README: all listed values are machine-learned estimates of what the stated method would give and should not be cited as calculations or measurements. Some random noise has been added.

ML-r²SCAN predicts the interface segregation energy (referenced to the dopant inside the semiconductor, negative if the best interface site attracts it) for a single vanadium interstitial placed at the Ta3Sn (relaxed from COD 4123983)-on-silicon (110) interface (remark: an idealized interface) to be about -2.59 eV.
Going by ML-HSE06, the total cluster binding energy for a single CZnV defect in α-Ge (remark: all defects neutral) should be about 1.0 eV.
The ML-HSE06 prediction for the pair binding strength (energy by which the neutral pair lies below its separate neutral constituents) of a single Mn adatom adjacent to an added Cr atom on top of the layer in 1L-MoS2 is 3.0 eV.
In the ML-r²SCAN description of an extra F atom between lattice sites at the germanium (111) face beneath a layer of dinickel silicide (remark: an idealized interface), the interfacial segregation energy is -1.2 eV.
The ML-r²SCAN result for the segregation energy (dopant energy at the best interface site minus that inside the semiconductor) of an interface between silver and SiGe (001) containing Sc at an interstitial site (remark: an idealized interface) is -2.2 eV.
For the work of separation for silicon nitride (0001) (β-silicon nitride type) covered first with 10.7 Cl atoms per square nanometre and then with platinum (001) (remark: this method failed its lab check), the ML-r2SCAN+rVV10 value is about 1.3 J m-2.
In the ML-HSE06 description of Sc incorporated on the Zn sublattice neighboring the S interstitial (Sc_Zn–S_i) in zinc-blende ZnSe (F-43m, No. 216), the Eb for neutral defects (positive means attraction) is 2.49 eV.
Going by ML-HSE06, the binding energy E_b for neutral pair from neutral constituents (energy released on pairing) for Be on Ge's site next to Mn on Ge's site in diamond-cubic Ge (Fd-3m) should be 0.14 eV.
For a film of palladium (001) on lithiophosphate-type lithium phosphate (010) with S impurities at 1.4e15 cm⁻² at the interface (remark: this method failed a lab check: a work of adhesion's change between two substrates), we find the ML-r2SCAN+rVV10 work of adhesion (energy per area to part the interface into relaxed surfaces, leaving the impurity where the energy is lower) to be 0.39 J m-2.
